# Output of a DFT surrogate for possibly hypothetical materials (not calculations)

Task: estimate the ML-r²SCAN result for monoclinic PaO2F (C2/c, #15) (remark: without LO-TO splitting).
Answer: highest-frequency Γ mode without LO–TO splitting 702 cm-1